Approximate values from a learned model for materials that may not exist (not calculations)

ML-r²SCAN gives the (011) surface of GaNbO4 (C2221) an estimated band gap at the surface of 3.42 eV.